Machine-learning estimates, not calculations

| Crystal | Symmetry | System | Functional | Neutral complex dissociation energy [eV] |
|---|---|---|---|---|
| HfZrO4 | Pc | Ta substituting for Hf beside Na at a Zr site, an ordered alloy | ML-estimated HSE06 | 4.15 |